# A fitted model's guesses for materials that may not exist (not calculations)

When Ca₂CrSnW₆O₂₁ (space group P1̄) is calculated with ML-hybrid DFT (HSE06), the estimated band gap is 1.6 eV. When BaCdI₂Br₂ (space group P2₁/c) is calculated with ML-hybrid DFT (HSE06), the estimated band gap is 3.9 eV. When TlF₃ (thallium fluoride) (space group R3̄c) is calculated with ML-hybrid DFT (HSE06), the estimated band gap is 3.6 eV. When SrMg5N4 (space group P-3m1) is calculated with ML-hybrid DFT (HSE06), the estimated band gap is 2.4 eV. We ran ML-hybrid DFT (HSE06) on La₂NdCuAl₂O₉ (space group C2/c) (remark: 4f levels left out) and found that its estimated band gap is 2.2 eV. We ran ML-hybrid DFT (HSE06) on Mn₄SiO₁₀ (space group P4₂/m) and found that its estimated band gap is 2.3 eV. We ran ML-hybrid DFT (HSE06) on Mg₂ZnNiO₄ (magnesium zinc nickel oxide) (space group P2/m) and found that its estimated band gap is 4.5 eV. When AgV(TeO₄)₂ (space group C2/m) is calculated with ML-hybrid DFT (HSE06), the estimated band gap is 2.0 eV.